# Values estimated by a neural network for possibly hypothetical materials (not simulated directly)

We ran ML-HSE06+SOC on GaAs0.375P0.25Sb0.375/AlAs on Ge(110) and found that its estimated energy gap of the first layer is 1.01 eV.